Machine-learning estimates, not calculations

[ML-predicted r²SCAN+rVV10] Pm-3m ScPd3(110) on Pm-3m VIr3(110): work of separation = 5.6 J/m2
[ML-predicted r²SCAN+rVV10] R3̄ zinc hexafluorostannate (011̄2) on a Pmc2₁ AlGaN₂(010) [wurtzite (10-10)] substrate: work of separation = 0.84 J/m2
[ML-predicted r²SCAN+rVV10] Pm3̄m Ti₃AlN(110) on an Ama2 Sr₂SnS₄(010) substrate (remark: this method failed a lab check: work of separation): work of separation = 2.52 J/m2
[ML-predicted r²SCAN+rVV10] P3̄m1 tantalum hemicarbide (101̄0) on a R3̄c gallium borate (101̄1) substrate (remark: this method failed a lab check: work of separation): work of separation = 2.95 J/m2
[ML-predicted r²SCAN+rVV10] I4₁/amd tin(110) on a P6₃/mmc magnesium(101̄0) substrate: work of separation = 1.3 J/m2
[ML-predicted r²SCAN+rVV10] Fm-3m Co2MnGa(110) on P63/mmc CaIn2P2(10-10) (remark: this method failed a lab check: work of separation): work of separation = 1.65 J/m2
[ML-predicted r²SCAN+rVV10] I4/mcm Co2B(110) on Pm-3m CuAu3(110): work of separation = 3.23 J/m2
[ML-predicted r²SCAN+rVV10] Fm3̄m hafnium dodecaboride (110) on a P6₃/mmc lithium peroxide (112̄0) substrate (remark: this method failed a lab check: work of separation): work of separation = 4.63 J/m2
[ML-predicted r²SCAN+rVV10] Pnma chrome carbide (001) on a Cmcm zirconium digermanide (010) substrate: work of separation = 4.27 J/m2
[ML-predicted r²SCAN+rVV10] Fm-3m ErAs(100) on R-3m TlErS2(0001) (remark: this method failed a lab check: work of separation): work of separation = 0.29 J/m2
[ML-predicted r²SCAN+rVV10] Fm3̄m gold(111) on a R3m nickel(II) sulfide (112̄0) substrate: work of separation = 1.23 J/m2
[ML-predicted r²SCAN+rVV10] I4/mmm indium(001) on a P4₂/mnm cobalt(II) fluoride (110) substrate (remark: this method failed a lab check: work of separation): work of separation = 0.61 J/m2
[ML-predicted r²SCAN+rVV10] P3̄m1 discandium carbide (0001) on a P6/mmm yttrium diboride (101̄1) substrate: work of separation = 2.44 J/m2
[ML-predicted r²SCAN+rVV10] Fm3̄m zirconia(110) on a P4₂/mmc platinum(II) sulfide (101) substrate: work of separation = 0.74 J/m2
[ML-predicted r²SCAN+rVV10] P6̄m2 zirconium monotelluride (101̄1) on a Pnma gadolinium orthogallate (100) substrate (remark: this method failed a lab check: work of separation): work of separation = 1.92 J/m2
[ML-predicted r²SCAN+rVV10] I4/mcm CuAl2(110) on I-42d SiO2(101) (remark: this method failed a lab check: work of separation): work of separation = 2.3 J/m2
[ML-predicted r²SCAN+rVV10] titanium nitride (001) bonded to vanadium carbide (001) (remark: this method has passed no lab check, and failed one on pairs that react): work of separation = 1.51 J/m2
[ML-predicted r²SCAN+rVV10] Fm3̄m palladium(110) on an I4̄2d zinc germanium phosphide (101) substrate (remark: this method failed a lab check: work of separation): work of separation = 3.18 J/m2
[ML-predicted r²SCAN+rVV10] I4₁/amd tin(110) on an Imma zinc orthostannate (100) [spinel (110)] substrate (remark: this method failed a lab check: work of separation): work of separation = 1.47 J/m2
[ML-predicted r²SCAN+rVV10] Pm3̄m Pd₃Sn(100) on a P6₃/mmc osmium(0001) substrate: work of separation = 4.44 J/m2
[ML-predicted r²SCAN+rVV10] Pbam Bi₂Al₄O₉(010) on a P4̄3m copper tantalum selenide (110) substrate: work of separation = 0.84 J/m2
[ML-predicted r²SCAN+rVV10] Pm3̄m ScPt(110) on a Cmcm BaPd(010) substrate: work of separation = 1.4 J/m2
[ML-predicted r²SCAN+rVV10] Fddd RuGa2(001) on P-3m1 BaMg2Sb2(0001): work of separation = 1.7 J/m2
[ML-predicted r²SCAN+rVV10] P3̄m1 Sb₂Te(0001) on a P1̄ HZO(001) [baddeleyite (001)] substrate (remark: this method failed a lab check: work of separation): work of separation = 0.39 J/m2
[ML-predicted r²SCAN+rVV10] Pm3̄n trichromium silicide (111) on an I4/mmm molybdenum disilicide (001) substrate: work of separation = 4.69 J/m2
[ML-predicted r²SCAN+rVV10] P6/mmm ThNi₂(0001) on a Pnma Ru₂Si(100) substrate: work of separation = 5.69 J/m2
[ML-predicted r²SCAN+rVV10] P-31c Ti3O(0001) on Pm-3m MgPd(111): work of separation = 3.66 J/m2
[ML-predicted r²SCAN+rVV10] I4/mmm HfH2(101) on P42/nmc HfO2(001) (remark: this method failed a lab check: work of separation): work of separation = 1.66 J/m2
[ML-predicted r²SCAN+rVV10] P6₃/mmc lanthanum(0001) on a Pm3̄m VIr₃(110) substrate: work of separation = 4.44 J/m2
[ML-predicted r²SCAN+rVV10] Fm3̄m lead(111) on a Pbcn dimolybdenum carbide (101) substrate: work of separation = 2.39 J/m2
[ML-predicted r²SCAN+rVV10] Pm3̄m LaMg(110) on an Ibam silicon diselenide (010) substrate (remark: this method failed a lab check: work of separation): work of separation = 0.76 J/m2
[ML-predicted r²SCAN+rVV10] P4₂/mnm V₈N(100) on a P2/c scandium niobate (110) substrate (remark: this method failed a lab check: work of separation): work of separation = 2.21 J/m2